Estimates for ideal, clean interfaces

With ML-r2SCAN+rVV10, we obtain for rhombohedral B13C2(0001) on a cubic ZrIr3(111) substrate an interfacial work of separation of 5.86 J/m^2.

Calculations on β-WP2(010) on a hexagonal Pm(0001) substrate with ML-r2SCAN+rVV10 yield an interfacial work of separation of 3.09 J/m^2.